Surrogate-model predictions for possibly hypothetical materials (not first-principles results)

Within ML-r2SCAN meta-GGA, a neutral S vacancy in FeCr2S4 (C2/m) (S-rich) is found to have a formation energy of 3.1 eV.

Fe0.48Co0.46Y0.06 amorphous alloy was studied in ML-r2SCAN meta-GGA (remark: a learned potential made the glass), where its formation energy equals 0.1 eV/atom.

Within ML-r2SCAN meta-GGA, Tl2Si(IO3)6 (R-3, rhombohedral) (remark: without LO-TO splitting) is found to have a highest zone-center phonon frequency of 846 cm⁻¹.

Within ML-r2SCAN meta-GGA, amorphous As49Y26Al25 oxide (remark: a learned potential made the glass) is found to have a formation energy of -2.7 eV/atom.